Machine-learning estimates, not calculations

{"formula": "SrIn2P2(10-10) deposited on CsBr(110)", "xc": "ML-estimated r²SCAN+rVV10", "work of separation [J/m²]": 0.31}